Machine-learning estimates, not calculations

Calculations on a film of TbTe(100) on FeRh(100) with estimated r2SCAN+rVV10 yield a W_sep of 2.5 J m⁻². With estimated r2SCAN+rVV10, we obtain for P63/mmc Hf(10-11) on R-3c Ti2O3(11-20) a W_sep of 3.01 J m⁻².